Surrogate-model predictions

Compound & Method & Remark & Work of separation [J/m²] \\
\hline
I4/mmm Mn2Au(001) on Pnma Sr3SiO(010) & ML-estimated r²SCAN+rVV10 & this method failed a lab check: work of separation & 1.21 \\
BaTe3(100) [P-42_1m]/AgAlSe2(110) [I-42d] interface & ML-estimated r²SCAN+rVV10 & - & 0.42 \\
Fm-3m Yb(111) on Pm-3m TiIr3(100) & ML-estimated r²SCAN+rVV10 & - & 3.32 \\
NiB(010) [Cmcm]/Sc2C(10-10) [P-3m1] interface & ML-estimated r²SCAN+rVV10 & - & 2.32 \\
IrGe4(10-11) [P3_121]/BaPd(010) [Cmcm] interface & ML-estimated r²SCAN+rVV10 & - & 1.77 \\
IrO2(101) [P4_2/mnm]/MoS2(0001) [P6_3/mmc] interface & ML-estimated r²SCAN+rVV10 & this method failed a lab check: work of separation & 0.48 \\
LaB6(111) [Pm-3m]/SrZnO2(001) [Pnma] interface & ML-estimated r²SCAN+rVV10 & this method failed a lab check: work of separation & 1.36 \\
I-4 Ni3P(100) on Cmcm InBr(010) & ML-estimated r²SCAN+rVV10 & this method failed a lab check: work of separation & 1.28 \\